Surrogate-model predictions

According to surrogate HSE06, As on O's site next to interstitial N in cubic Sc2O3 (space group Ia-3) (remark: shallow levels aren't counted) has a location of ε(0/-2) above the valence band edge of 3.56 eV.
According to estimated HSE06, a nearest-neighbor pair of interstitial Cu and Hf substituting for Y in bixbyite Y2O3 (remark: shallow levels aren't counted) has a +2/0 charge-state transition energy above the VBM of 4.48 eV.
At the ML-predicted HSE06 level, a complex of Ca substituting for La and substitutional F on the O sublattice in hexagonal La2O3 (space group P-3m1) (remark: shallow levels aren't counted) shows a transition level above valence band (+1/0) of 0.54 eV.
At the ML-estimated HSE06 level, the Zr-on-Al substitution immediately neighbouring the Sn-on-Al substitution in α-Al2O3 (remark: shallow levels aren't counted) shows a (-1/-2) level measured from the valence band maximum of 7.46 eV.
According to ML-HSE06, a complex of As on the Si sublattice and an interstitial Li atom at nearest-neighbour separation in α-quartz SiO2 (remark: shallow levels aren't counted) has a +1/0 charge-state transition energy above the VBM of 2.85 eV.
At the ML-HSE06 level, the nearest-neighbour pair of N on the O sublattice and one Na atom in an interstitial position in wurtzite ZnO (space group P63mc) (remark: shallow levels aren't counted) shows a +4/+1 thermodynamic level (from VBM) of 0.07 eV.
At the ML-HSE06 level, a Mg_Zr substitution next to a Si_O substitution in HfZrO4 (space group Pc) (an ordered alloy) (remark: shallow levels aren't counted) shows a E(+4/+2) − E_VBM of 2.66 eV.
According to estimated HSE06, the La_In substitutional defect paired with one Sn atom in place of a host In atom at nearest-neighbour distance in bixbyite In2O3 (remark: shallow levels aren't counted) has a thermodynamic charge transition level (+2/+1) from the valence band of 0.14 eV.
According to surrogate HSE06, a complex of the Na interstitial and the vanadium interstitial in wurtzite beryllia (remark: shallow levels aren't counted) has a (2+/3+) thermodynamic transition level above the valence band edge of 3.93 eV.
At the ML-estimated HSE06 level, one Ge atom in place of a host Si atom and N at an interstitial site side by side in β-Si3N4 (space group P63/m) (remark: shallow levels aren't counted) shows a +1/0 ionization level above the VBM of 1.66 eV.
At the ML-predicted HSE06 level, the 1NN complex of one Ti atom in place of a host Cd atom with a single H interstitial in zinc-blende CdTe (remark: shallow levels aren't counted) shows a +3/+1 level relative to the VBM of 0.34 eV.
At the ML-estimated HSE06 level, a vacancy of N next to interstitial F in hexagonal GaN (remark: shallow levels aren't counted) shows a thermodynamic charge transition level (+2/0) from the valence band of 1.19 eV.
At the ML-HSE06 level, the nearest-neighbour configuration of Y on the Zn sublattice and one Sr atom in place of a host Ga atom in crystalline InGaZnO4, with Ga and Zn ordered in rows (remark: shallow levels aren't counted) shows a thermodynamic charge transition level (+1/0) from the valence band of 0.44 eV.
According to ML-estimated HSE06, the Se-on-Sb substitution and an interstitial H atom side by side in zinc-blende GaSb (remark: shallow levels aren't counted) has a ε(+2/0) above the valence band maximum of 0.06 eV.
At the estimated HSE06 level, a Ca_Si substitution beside Al substituting for Si in Si2N2O (space group Cmc21) (remark: shallow levels aren't counted) shows a +1/0 thermodynamic level (from VBM) of 0.59 eV.
At the ML-estimated HSE06 level, the first-neighbour pair formed by the Nb-on-Hf substitution and an extra Mn atom between lattice sites in monoclinic HfO2 (remark: shallow levels aren't counted) shows a thermodynamic charge transition level (+1/0) from the valence band of 3.64 eV.
At the ML-HSE06 level, a Ni interstitial beside Sn substituting for La in rhombohedral LaAlO3 (remark: shallow levels aren't counted) shows a ε(+2/+1) − E_V of 3.03 eV.
At the ML-predicted HSE06 level, the O interstitial next to the Sc-on-Si substitution in 4H-SiC (remark: shallow levels aren't counted) shows a E(+1/0) − E_VBM of 0.54 eV.
At the surrogate HSE06 level, a single Mg atom replacing Hf in the first coordination shell of Re on the Hf sublattice in hafnon, HfSiO4 (remark: shallow levels aren't counted) shows a -1/-2 ionization level above the VBM of 4.6 eV.
According to ML-HSE06, a Sn_Ga substitution next to an extra, interstitial sodium atom in β-Ga2O3 (remark: shallow levels aren't counted) has a transition level above valence band (+2/0) of 4.13 eV.
According to ML-HSE06, a complex of Lu substituting for Zr and W in place of one Zr atom in monoclinic ZrO2 (remark: shallow levels aren't counted) has a -1/-2 charge-state transition energy above the VBM of 5.02 eV.
At the estimated HSE06 level, the Ga_In-P_In pair in zinc-blende InP (remark: shallow levels aren't counted) shows a transition level above valence band (+1/0) of 1.04 eV.
According to surrogate HSE06, a complex of lithium at a tin site and substitutional niobium on the tin sublattice in rutile SnO2 (remark: shallow levels aren't counted) has a +1/0 level relative to the VBM of 0.49 eV.
At the ML-estimated HSE06 level, one Sr atom in place of a host Sn atom paired with substitutional C on the Sn site at nearest-neighbour distance in litharge-type SnO (remark: shallow levels aren't counted) shows a +2/0 level relative to the VBM of 0.21 eV.
At the surrogate HSE06 level, one La atom in place of a host Si atom immediately neighbouring B occupying one Ge site in zinc-blende SiGe (an ordered alloy) (remark: shallow levels aren't counted) shows a transition level above valence band (-1/-2) of 0.87 eV.
According to ML-estimated HSE06, the nearest-neighbour pair of a single Si atom replacing S and the Ti_W substitutional defect in bulk 2H-WS2 (remark: shallow levels aren't counted) has a position of the -1/-2 level above the VBM of 0.99 eV.
According to estimated HSE06, the In_Ti-Ta_Sr pair in tetragonal SrTiO3 (space group I4/mcm) (remark: shallow levels aren't counted) has a +2/+1 level relative to the VBM of 2.84 eV.
At the estimated HSE06 level, one Ti atom in place of a host Ga atom adjacent to the F_i defect in ZB GaAs (remark: shallow levels aren't counted) shows a transition level above valence band (0/-1) of 1.05 eV.
According to ML-estimated HSE06, the 1NN complex of a single Mn interstitial with a single Sc atom replacing Si in diamond cubic Si (remark: shallow levels aren't counted) has a ε(+1/0) referenced to the valence band edge of 0.84 eV.
According to estimated HSE06, the Cr interstitial paired with C at a site normally held by As at nearest-neighbour distance in CuAu-I ordered InGaAs2 (an ordered alloy) (remark: shallow levels aren't counted) has a ε(+1/0) referenced to the valence band edge of 0.43 eV.
At the surrogate HSE06 level, the nearest-neighbour configuration of Ga occupying one B site and Re at a site normally held by B in cubic BN (remark: shallow levels aren't counted) shows a (-1/-2) level measured from the valence band maximum of 5.51 eV.
At the surrogate HSE06 level, a complex of Br substituting for O and a Mg_Si substitution in zircon (ZrSiO4) (remark: shallow levels aren't counted) shows a thermodynamic charge transition level (+3/+1) from the valence band of 0.66 eV.